Estimates, from a fitted model

# ML-estimated Young's modulus [GPa]; ML-estimated thermal conductivity [W m⁻¹ K⁻¹]; ML-estimated Debye temperature [K]; ML-estimated atomic volume [Å³]
Bi1.5Sb0.5Te3 = 48.9, 1.2, 161, 33.2
Ti7Nb3S7N3 = 234, 8, 497, 14.00
Co0.44Mo0.56 = 288, 13, 438, 13.26
Mg3Ir(AlN)3 = 209, 15, 549, 12.63
CrN0.2425O0.7275 (Fm-3m) = 239, 11, 564, 9.88
SiAu = 106, 34, 233, 17.62
Tb5CoAg3Ge5 = 137, 4.7, 300, 20.3
Hf2Nb2NO3 = 299, 12, 417, 12.60
Cr4Si23 = 259, 10, 685, 14.21
Ti0.5346Zr0.0054Ta0.22V0.24C = 483, 20, 757, 10.26
Zn2Pd = 105, 80, 291, 14.93
FePdPt2 = 220, 43, 284, 14.27
Nb0.5346Ta0.0054Fe0.37Ga0.09 = 230, 10, 407, 14.93
HfNbTaTiZrB5 = 399, 35, 574, 11.95
Mo2CoC = 310, 17, 467, 11.65
Ti0.19Ta0.81C = 525, 43, 635, 10.82
CaZnSi (P63/mmc) = 99, 4.0, 401, 21.3
La2C2.0528N0.5132 = 110, 2.7, 315, 18.50
Hf3GaCN = 298, 17, 406, 14.38
Ga2Ir2O7 = 241, 10, 452, 10.30
InFe3N = 243, 7.5, 422, 11.72
Ca3HfCr2Ge4 = 115, 2.4, 316, 20.8
SeCl2O = 13.5, 1.1, 149, 24.5
Sr2MnOsO6 = 139, 2.5, 375, 12.54
Ti0.96Hf0.04B1.97 = 571, 100, 1150, 8.65
LuBiO4 = 139, 3.6, 311, 12.70
CrN4Zn3 = 179, 15, 515, 11.51